formula & space group & method & single-crystal elastic constant C12 [GPa] \\
\hline
Ba4Ca5As2 & P2/m, monoclinic & ML-r2SCAN+rVV10 & 10 \\